Estimates, from a fitted model

For each compound: ML-estimated phonon thermal conductivity [W/(m K)]; ML-estimated atomic volume [Å³]
NiFeBi6 (Im-3) is 1.06 26.1
Fe1 S1 Sb2 is 3.98 20.4
PrAgSe2 is 0.89 25.2
SrLi2Te2 is 3.11 28.0
FeNiSeO (P4/nmm) is 5.7 14.89
CoSi0.9Ge0.1 (P2_13, #198) is 7.1 11.21
Ge1 Sb2 Se4 is 0.57 25.6
Ca0.02Eu0.98AgAs is 1.25 24.0
K2 P2 Sn1 is 1.52 30.8
Ag1 Dy1 Te2 is 0.76 29.1
La0.89FeOs3Sb12.02 is 1.59 23.4
LuSiSn is 3.49 21.5
GeBi3SbS7 is 0.71 24.4
HoNi0.9Au0.1Sn is 3.03 20.2
Ge1 Nb1 Pd2 is 1.90 15.23
Ni2 P1 Zn1 is 2.74 12.07